Estimated by a model fitted to DFT

Q: What does ML-HSE06 give for the nearest-neighbour configuration of the Ag_Si substitutional defect and the Ga_Si substitutional defect in 4H-SiC (remark: shallow levels aren't counted)?
A: The ε(0/-1) referenced to the valence band edge is 0.58 eV.

Q: What does surrogate HSE06 give for the Cd_Hf-Mn_Hf complex in monoclinic HfO2?
A: The association energy for Cd_Hf(0) + Mn_Hf(0) → Cd_Hf–Mn_Hf(0) is 0.82 eV.

Q: What does surrogate HSE06 give for the Cu_Al substitutional defect in the first coordination shell of the Al vacancy in alpha-Al2O3 in R-3c?
A: The binding energy (positive if they attract) (Fermi level at mid-gap) is -0.78 eV.